formula & symmetry & case & functional & remark & result \\
\hline
non-crystalline HfO₂-Nb₂O₅-ZrO₂-SiO₂ (15.2 mol% ZrO₂, 8.7 mol% Nb₂O₅ and 7.6 mol% SiO₂, balance HfO₂) & - & - & ML-r²SCAN+rVV10 & a learned potential made the glass & Young's modulus 130 GPa \\
Ca₇MgSn₁₂O₃₂ & Cm & - & ML-DFT-HSE06 & - & estimated electronic band gap 4.07 eV \\
a-Sm₀.₅Ti₀.₅O₁.₀₇N₀.₄₆/GaN & - & - & ML-r²SCAN with hybrid band edges & a learned potential made the glass; this method failed a lab check; 4f levels left out & conduction band offset (Sm₀.₅Ti₀.₅O₁.₀₇N₀.₄₆ relative to GaN) 0.69 eV \\
tetragonal ZrS (001)/cubic K₂O (111) Schottky contact & - & - & ML-r²SCAN+rVV10 with HSE06 band edges & this method failed a lab check & barrier height Φ_Bn 2.48 eV \\
TiSi₂ (010) [Fddd]/orthorhombic BaAu₂P₄ (111) Schottky contact & - & - & ML-r²SCAN+rVV10 with HSE06 band edges & this method failed a lab check & barrier height Φ_Bn 0.33 eV \\
RhCu4Si & P-6m2 & (10-10) surface & ML-DFT-r2SCAN & - & surface energy 1.59 J m⁻² \\
CaMn3O7 & R-3 & - & ML-r²SCAN+U & - & average electron effective mass 2.8 mₑ \\
hexagonal VP (10-10)/hexagonal NdGa₂ (0001) & - & - & ML-r²SCAN+rVV10 & this method failed a lab check & work of separation per unit area 2.61 J m⁻² \\
single-layer Bi₂Te₃ in contact with Tl (0001) & - & - & ML-r²SCAN+rVV10 & - & unrelaxed interfacial cleavage energy 0.49 J m⁻² \\
Te3S5 & P-1 & - & ML-DFT-HSE06 & - & estimated electronic band gap 1.14 eV \\
amorphous As45Al26Sc22Y7 oxynitride with 26% N & - & - & ML-DFT-HSE06 & a learned potential made the glass & estimated bandgap with tail states 3.84 eV \\
TiZn₂/AlN (10-10) metal-semiconductor junction & - & - & ML-r²SCAN with HSE06 band edges & this method failed a lab check & barrier height Φ_Bn 2.55 eV \\
non-crystalline Si₀.₆₈Ca₀.₂₄Mg₀.₀₈OxNy (N/(N+O) = 0.37) & - & - & ML-r²SCAN+rVV10 & a learned potential made the glass & Young's modulus 113 GPa \\
YBe2AlB12 & C2/c & (310) surface & ML-DFT-r2SCAN & - & surface energy 2.08 J m⁻² \\
PdCu₃/GaSb (110) metal-semiconductor junction & - & - & ML-DFT-r2SCAN & - & areal energy density of the interface 0.42 J m⁻² \\
Ca₅AgP₃ & P6₃/mcm & - & ML-DFT-r2SCAN & - & estimated electronic band gap 0.09 eV \\